Surrogate-model predictions

- film of cubic ZrN(100) on η′-Cu₆Sn₅(001): estimated r²SCAN+rVV10 work of separation 1.7 J/m²
- film of fcc Pd(100) on orthorhombic BaGeO₃(001): estimated r²SCAN+rVV10 (remark: this method failed a lab check: work of separation) work of separation 1 J/m²
- film of cubic Ir(110) on fcc Pt(100): estimated r²SCAN+rVV10 work of separation 4.7 J/m²
- film of CsCl-type ThTe(100) on cubic LuRh₂(110): estimated r²SCAN+rVV10 work of separation 4.8 J/m²